MgGa₅ [No. 12] by ML-r²SCAN -> plasma frequency 9.3 eV
Y₂FeAl [No. 8] by ML-r²SCAN -> plasma frequency 2.1 eV
Ca₉TaTi₂Nb₂V₄Pd₁₈ [No. 59] by ML-r²SCAN -> plasma frequency 2.2 eV
La2CuSe4 [P21] by ML-r2SCAN+rVV10 -> plasma frequency 2.4 eV
MnCoAl [No. 164] by ML-r²SCAN -> plasma frequency 3.8 eV
Pt₃CTe [No. 14] by ML-r2SCAN, from the Fermi surface -> mean plasma frequency 3.5 eV
Ca₂Al₃Ga₆Ni₉Pt₂ [No. 1] by ML-r²SCAN -> plasma frequency 3.4 eV
YZrRu₂ [No. 26] by ML-r²SCAN -> plasma frequency 3.8 eV